KCuHfSe3 (Pnma)
functional: ML-r2SCAN
directionally averaged lattice thermal conductivity κ$_l$ at room temperature for a monoisotopic composition (Peierls–Boltzmann equation, r2SCAN): 1.35 W/mK

MgGa$_2$C$_2$ (P2$_1$/c), T = 300 K
functional: ML-r2SCAN
κ$_L$ (isotopically pure): 6.6 W/mK

Pb$_2$B$_2$S$_5$ (P4$_1$2$_1$2), T = 300 K
functional: ML-r2SCAN
κ$_L$ (isotopically pure): 0.80 W/mK

ZnBeS$_2$ (P$\bar{4}$m2), temperature: 300
functional: ML-r2SCAN
directionally averaged lattice thermal conductivity κ$_l$ at room temperature for a monoisotopic composition (Peierls–Boltzmann equation, r2SCAN): 31.0 W/mK